Neural-network predictions.

ML-DFT-PBEsol predicts that La3SiO (space group Pnma) has an incompressibility of 69 GPa.
ML-r²SCAN+rVV10 gives single-layer SnSe2 in contact with CuZn(110) an unrelaxed work of adhesion of 3.77 J/m².
ML-DFT-r2SCAN gives the (001) surface of HfNb4Sb4 (space group I4/m) a sulfur adsorption energy calculated with the r²SCAN functional of -2.20 eV.
ML-DFT-r2SCAN predicts that a dilute Pt solute in Au (space group Fm-3m) has a solution energy E_sol (elemental solute reference) of 0.05 eV.